Machine-learning estimates, not calculations

Formula	Functional	Remark	Work of separation [J/m2]
Ag(001)/4H-structured SiC(11$\bar{2}$0) interface	surrogate r²SCAN+rVV10	this method failed its lab check	1.9
I4/mmm Pt2Si(112) on Pm-3n V3Ge(110)	surrogate r²SCAN+rVV10	-	4.6
AlAs(100) [F$\bar{4}$3m]/Sr$_3$Sn$_2$O$_7$(100) [Cmcm]	surrogate r²SCAN+rVV10	-	1.5
Cmcm HfGe2(010) on Pnma BiCuS2(100)	surrogate r²SCAN+rVV10	this method failed a lab check: work of separation	1.9
P6/mmm YbSi2(11-21) on I4/m Ti5Se4(100)	surrogate r²SCAN+rVV10	-	1.3
MoO$_2$(001) [P4$_2$/mnm]/TmOI(001) [P4/nmm]	surrogate r²SCAN+rVV10	this method failed a lab check: work of separation	0.6
Nb$_3$Te$_4$(10$\bar{1}$0) [P6$_3$/m]/Pb(100) [Fm$\bar{3}$m]	surrogate r²SCAN+rVV10	-	1
Nb$_3$Au(111) [Pm$\bar{3}$n]/TiAl(101) [P4/mmm]	surrogate r²SCAN+rVV10	-	3.5
Zr$_2$Ni(211) [I4/mcm]/Ti$_2$AlC(0001) [P6$_3$/mmc]	surrogate r²SCAN+rVV10	-	3.9
YSi$_2$(11$\bar{2}$0) [P6/mmm]/TiSe$_2$(0001) [P$\bar{3}$m1]	surrogate r²SCAN+rVV10	-	0.7
Pm-3m YZn(100) on Pm-3m SmRh(111)	surrogate r²SCAN+rVV10	-	3.3
InSe(0001) [P6$_3$/mmc]/BaSiF$_6$(11$\bar{2}$0) [R$\bar{3}$m]	surrogate r²SCAN+rVV10	-	0.2
Ca(001)/C-terminated WC(0001) interface	surrogate r²SCAN+rVV10	this method has passed no lab check, and failed one on pairs that react	3.6
Ac(111) [Fm$\bar{3}$m]/CaAgAs(0001) [P$\bar{6}$2m]	surrogate r²SCAN+rVV10	this method failed a lab check: work of separation	1
Nb$_2$AlC(10$\bar{1}$0) [P6$_3$/mmc]/W$_2$C(101) [Pbcn]	surrogate r²SCAN+rVV10	-	4.2
Zr$_2$Si(001) [I4/mcm]/PtTe(0001) [R$\bar{3}$m]	surrogate r²SCAN+rVV10	-	2.5
SrTl(100) [Pm$\bar{3}$m]/SiC(110) [F$\bar{4}$3m]	surrogate r²SCAN+rVV10	this method failed a lab check: work of separation	1.8
Pnma K2SO4(001) on P21/c LaTaO4(001)	surrogate r²SCAN+rVV10	-	0.9
Zr$_5$Ge$_3$(10$\bar{1}$0) [P6$_3$/mcm]/Li$_2$Te(110) [Fm$\bar{3}$m]	surrogate r²SCAN+rVV10	this method failed a lab check: work of separation	1.4
BeF$_2$(10$\bar{1}$1) [P3$_1$21]/Na$_2$HgO$_2$(110) [I4/mmm]	surrogate r²SCAN+rVV10	-	1.3
P63/mmc Cr2AlC(0001) on P212121 BaGeO3(001)	surrogate r²SCAN+rVV10	this method failed a lab check: work of separation	1.1
Cs(100) [Im$\bar{3}$m]/CdS(110) [F$\bar{4}$3m]	surrogate r²SCAN+rVV10	this method failed a lab check: work of separation	1.1
Sr(001)/Al-terminated Ti$_3$AlC$_2$(0001) interface	surrogate r²SCAN+rVV10	this method has passed no lab check, and failed one on pairs that react	1.4
TiN(100) [Fm$\bar{3}$m]/CaCN$_2$(11$\bar{2}$0) [R$\bar{3}$m]	surrogate r²SCAN+rVV10	this method failed a lab check: work of separation	1.1